Crystal  Theory  Unrelaxed work of separation [J/m²]
TaC(100)–1L MoSe2 interface  ML-r2SCAN+rVV10  0.7
monolayer antimonene on NbN(100)  ML-r2SCAN+rVV10  1.4